Machine-learning estimates, not calculations

We ran estimated r2SCAN+rVV10 on I4/mmm Gd2BiO2(101) on F-43m AlP(111)A (remark: this method failed a lab check: work of separation) and found that its work of separation is 1.3 J/m².